Machine-learning estimates, not calculations

monoclinic HfO2, nearest-neighbor pair of a vacant O site and P in place of one O atom by ML-HSE06 → energy lowering upon pairing, P_O(-1) + v_O(-2) → P_O–v_O(-3) 0.19 eV
α-GaN, one H atom in an interstitial position adjacent to Hf substituting for Ga by ML-estimated HSE06 → energy gain upon Hf_Ga(+1) + H_i(-1) → Hf_Ga–H_i(0) 1.19 eV
β-SiC, Mg on C's site next to interstitial Na by surrogate HSE06 → charge-neutral pair binding energy 2.16 eV
wurtzite AlN, nearest-neighbour pair of a single Fe atom replacing Al and Mg substituting for Al by estimated HSE06 → stabilization energy of the pair in Fe_Al(-1) + Mg_Al(-1) → Fe_Al–Mg_Al(-2) -0.5 eV
α-Al2O3 [R-3c], sodium substituting for aluminum paired with tellurium substituting for oxygen by ML-HSE06 → binding energy evaluated at mid-gap 0.61 eV
alpha-quartz SiO2, complex of a single Be interstitial and F at a site normally held by O at nearest-neighbour separation by surrogate HSE06 → energy lowering upon pairing, F_O(-1) + Be_i(0) → F_O–Be_i(-1) 0.7 eV
wurtzite ZnO [P63mc], substitutional P on the Zn site as a nearest neighbour of substitutional Ga on the Zn site by ML-estimated HSE06 → binding energy of the complex formed via Ga_Zn(+1) + P_Zn(+3) → Ga_Zn–P_Zn(+4) -1.29 eV
crystalline InGaZnO4, with Ga and Zn ordered in rows, first-neighbour pair formed by Sb substituting for Zn and Li substituting for Zn by ML-HSE06 → charge-conserving binding energy for Li_Zn(-1) + Sb_Zn(+2) → Li_Zn–Sb_Zn(+1) 0.85 eV